At the ML-r²SCAN+rVV10 level, a stack of two CoC2N2Te2 monolayers (remark: this method failed a lab check) shows a work of separation of 0.25 J/m². According to ML-r²SCAN+rVV10, bilayer VRuTe4 (remark: this method failed a lab check) has a work of separation of 0.38 J/m². At the ML-r²SCAN+rVV10 level, a stack of two CaPS3 monolayers (remark: this method failed a lab check) shows a work of separation of 0.20 J/m². According to ML-r²SCAN+rVV10, a stack of two Bi4Te3Se3 monolayers (remark: this method failed a lab check) has a work of separation of 0.29 J/m².